compound & symmetry & theory & estimated bandgap energy [eV] \\
\hline
As₂Se₂S & R3m & ML-HSE & 1.09 \\